In place of calculations or measurements, all entries below give a machine-learned model's estimate of what the named method would yield. Some random noise has been added.

ML-estimated HSE | the complex formed by a P substitutional on O and the B interstitial in alpha-aluminum oxide | pairing energy (neutral defects, positive means attraction) | 6.5 eV
Density functional theory with ML-estimated HSE puts the binding energy (separated minus paired, all defects neutral) for a single Ru atom replacing Mo and an extra F atom on the monolayer side by side in 1L-MoSe2 at 1.30 eV.
When a vacancy of O next to interstitial O in ceria (CeO2) (Fm-3m) is treated with ML-estimated HSE, the binding energy of the complex (positive means attraction) for neutral defects is about 5.5 eV.
Our ML-estimated HSE estimate of the E_bind for neutral defects (positive means attraction) for the S–Ta complex (S_As–Ta_B) in cubic BAs (F-43m, No. 216) is 1.33 eV.
For the binding energy (positive if they attract) (between neutral defects) for a S–Nb defect pair (S(i)–Nb(Zn)) in zinc selenide (ZnSe), the ML-estimated HSE value is 2.99 eV.
ML-estimated HSE puts the binding energy (cost of moving the two defects far apart, all species neutral) for the nearest-neighbour configuration of a single S vacancy and the Ga_Mo substitutional defect in 1L-MoS2 at 2.17 eV.
What does ML-estimated HSE give for the binding energy (positive if they attract) (between neutral defects) of Te on O's site next to interstitial S in cubic Y2O3 (Ia-3)? about 1.30 eV.
The Eb for neutral defects (positive = bound) obtained with ML-estimated HSE for the iron–ruthenium complex (Feᵢ–Ru(Hf)) in monoclinic HfO₂ is about 5.2 eV.
The short answer is that the ML-estimated HSE complex binding energy (neutral defects, positive if bound) for the chlorine–carbon complex (Cl_As–C_As) in CuAu-I ordered In0.5Ga0.5As (atomically ordered alloy) is 1.50 eV.
Our ML-estimated HSE estimate of the Eb (neutral defects, energy cost of separating the pair) for the Ge_{In}–Sb_{Ga} complex in CuAu-I ordered In0.5Ga0.5As (#115, chemically ordered alloy) is -0.09 eV.
Checked the ML-estimated HSE pairing energy for neutral pair from neutral constituents (> 0 is attractive) for a Si_O-In_Cu pair in Cu2O (Pn-3m, #224) and got 1.42 eV.
As for a complex of an interstitial W atom and substitutional Mg on the Al site in θ-aluminium oxide, the E_bind (positive = bound) for neutral defects with ML-estimated HSE comes out at about 6.4 eV.
Next is the Nb$_{\mathrm{Ce}}$-Fe$_{\mathrm{i}}$ associate in ceria (CeO$_{2}$), where ML-estimated HSE puts the binding energy of the complex for neutral defects (isolated defects minus complex) at 2.12 eV.
Estimated Eb (isolated defects minus complex) for neutral defects for a complex of Br substituting for N and Zn substituting for B in h-boron nitride (#194) (ML-estimated HSE): 7.0 eV.
Here the complex binding energy (energy cost of separating the pair) for neutral defects for the complex formed by Sb incorporated on the Si sublattice and Pd in an interstitial position in ZrSiO4 (I41/amd) is given by ML-estimated HSE as 1.51 eV.
The table lists the ML-estimated HSE E_b for neutral pair from neutral constituents (positive = bound) for H on O's site next to interstitial Sc in wurtzite BeO (P63mc) as 2.21 eV.
In ML-estimated HSE, the binding energy (neutral pair relative to its separate neutral parts, positive if bound) associated with the C-on-Se substitution next to the La-on-W substitution in 1L-WSe2 is 0.6 eV.
In this work, the binding energy E<sub>b</sub> for neutral pair from neutral constituents (positive means attraction) for Br<sub>O</sub>-Fe<sub>i</sub> in alpha-Al<sub>2</sub>O<sub>3</sub> at the ML-estimated HSE level is about -1.24 eV.
